Machine-learning estimates, not calculations

1. hexagonal La2O3, nearest-neighbor pair of substitutional lutetium on the lanthanum sublattice and copper replacing a lanthanum atom: ML-HSE06 (remark: shallow levels aren't counted) CBM-referenced depth of ε(0/-1) 3.74 eV
2. zinc-blende InP (space group F-43m), Li_In-F_i complex: ML-HSE06 (remark: shallow levels aren't counted) E_C − ε(-1/-2) 0.14 eV
3. monoclinic ZrO2, interstitial vanadium paired with interstitial O: estimated HSE06 (remark: shallow levels aren't counted) trap depth E_c − E_t (1-/2-) 0.68 eV
4. monoclinic HfO2, first-neighbour pair formed by N on the O sublattice and substitutional Sn on the Hf site: ML-HSE06 (remark: shallow levels aren't counted) transition level below conduction band (+5/+4) 5.12 eV
5. cuprite Cu2O, nearest-neighbor pair of tungsten in place of one copper atom and niobium at a copper site: ML-predicted HSE06 (remark: shallow levels aren't counted) E_C − ε(+2/+1) 1.23 eV
6. θ-Al2O3, Li on Al's site next to Ti on Al's site: ML-estimated HSE06 (remark: shallow levels aren't counted) ε(0/-1) measured down from the conduction band edge 5.54 eV
7. wurtzite BeO, one Ge atom in place of a host Be atom with substitutional N on the O site as its nearest neighbour: ML-estimated HSE06 (remark: shallow levels aren't counted) +1/-1 thermodynamic level below the CBM 3.28 eV
8. rhombohedral LaAlO3, Sr on La's site next to interstitial Na: ML-HSE06 (remark: shallow levels aren't counted) distance of the +1/0 level below the conduction band 5.23 eV
9. tetragonal SrTiO3, S on O's site next to Sc on Sr's site: ML-predicted HSE06 (remark: shallow levels aren't counted) CBM-referenced depth of ε(+3/+1) 1.83 eV
10. germanium, V_Ge vacancy next to a Co interstitial: ML-estimated HSE06 (remark: shallow levels aren't counted) CBM-referenced depth of ε(0/-1) 0.63 eV
11. wurtzite GaN, K_Ga substitution next to lutetium replacing a gallium atom: estimated HSE06 (remark: shallow levels aren't counted) 0/-1 level below the conduction band minimum 2.04 eV
12. β-Si3N4, first-neighbour pair formed by interstitial C and substitutional Li on the Si site: surrogate HSE06 (remark: shallow levels aren't counted) +1/0 thermodynamic level below the CBM 4.65 eV